Machine-learning estimates, not calculations

Calculations on W2B(211)/WSi2(101) with surrogate r2SCAN+rVV10 yield a work per unit area to separate the interface into two free surfaces of 4.41 J m-2.

With surrogate r2SCAN+rVV10, we obtain for RbTmO2(10-11)/NaF(100) a work per unit area to separate the interface into two free surfaces of 0.26 J m-2.

Calculations on CuSe2(001)/RuB2(100) with surrogate r2SCAN+rVV10 yield a work per unit area to separate the interface into two free surfaces of 2.08 J m-2.

Calculations on Ni2Ge(100)/Ti3AlC2(0001) with surrogate r2SCAN+rVV10 yield a work per unit area to separate the interface into two free surfaces of 4.14 J m-2.

Calculations on LiTl(111)/TbN(100) with surrogate r2SCAN+rVV10 (remark: this method failed a lab check: work of separation) yield a work per unit area to separate the interface into two free surfaces of 1.11 J m-2.

With surrogate r2SCAN+rVV10, we obtain for Ni3Si(111)/ZnPdF6(0001) (remark: this method failed a lab check: work of separation) a work per unit area to separate the interface into two free surfaces of 2.68 J m-2.

Calculations on Fm-3m Mg2Sn(110) on F-43m AlP(110) with surrogate r2SCAN+rVV10 yield a work per unit area to separate the interface into two free surfaces of 0.77 J m-2.

Calculations on V5Si3(110)/Ta(111) with surrogate r2SCAN+rVV10 yield a work per unit area to separate the interface into two free surfaces of 4.78 J m-2.

With surrogate r2SCAN+rVV10, we obtain for P-6m2 GaSe(0001) on R-3m RbLuSe2(10-14) a work per unit area to separate the interface into two free surfaces of 0.27 J m-2.

Calculations on P6/mmm TiB2(0001) on Pm-3m NbIr3(100) with surrogate r2SCAN+rVV10 yield a work per unit area to separate the interface into two free surfaces of 6.93 J m-2.

With surrogate r2SCAN+rVV10, we obtain for Na(110)/SrCuAs(10-12) (remark: this method failed a lab check: work of separation) a work per unit area to separate the interface into two free surfaces of 0.67 J m-2.

With surrogate r2SCAN+rVV10, we obtain for PaIr3(100)/Ti4O5(100) a work per unit area to separate the interface into two free surfaces of 4.1 J m-2.

Calculations on MoGe2(001)/β-MoTe2(001) with surrogate r2SCAN+rVV10 yield a work per unit area to separate the interface into two free surfaces of 1.37 J m-2.

With surrogate r2SCAN+rVV10, we obtain for HfRu(100)/Cu2ZnGeS4(001) (remark: this method failed a lab check: work of separation) a work per unit area to separate the interface into two free surfaces of 2.89 J m-2.

Calculations on NiSi(001)/TiH2(112) with surrogate r2SCAN+rVV10 yield a work per unit area to separate the interface into two free surfaces of 2.39 J m-2.

With surrogate r2SCAN+rVV10, we obtain for KLaO2(0001)/GeSe(100) a work per unit area to separate the interface into two free surfaces of 0.23 J m-2.

Calculations on Cd(0001) on TiO2(101) (rutile structure) with surrogate r2SCAN+rVV10 (remark: this method failed a lab check: a work of adhesion's change between two substrates) yield a reversible work per unit area to separate the interface into two free surfaces of 0.58 J m-2.

With surrogate r2SCAN+rVV10, we obtain for Sr3SiO(010)/Sr4P2O(001) a work per unit area to separate the interface into two free surfaces of 1.13 J m-2.

Calculations on MoP(10-10)/VB(010) with surrogate r2SCAN+rVV10 yield a work per unit area to separate the interface into two free surfaces of 4.26 J m-2.

Calculations on NiMnSb(100)/K3As(0001) with surrogate r2SCAN+rVV10 (remark: this method failed a lab check: work of separation) yield a work per unit area to separate the interface into two free surfaces of 0.98 J m-2.

With surrogate r2SCAN+rVV10, we obtain for Im-3m Na(111) on Pm-3m YPt3(111) a work per unit area to separate the interface into two free surfaces of 1.65 J m-2.

Calculations on β-W(110)/RuIn3(101) with surrogate r2SCAN+rVV10 (remark: this method failed a lab check: work of separation) yield a work per unit area to separate the interface into two free surfaces of 4.1 J m-2.

Calculations on Ru2Si(010)/CaTi2O4(001) with surrogate r2SCAN+rVV10 yield a work per unit area to separate the interface into two free surfaces of 2.26 J m-2.

Calculations on TbZn(110)/YCu5(0001) with surrogate r2SCAN+rVV10 yield a work per unit area to separate the interface into two free surfaces of 2.62 J m-2.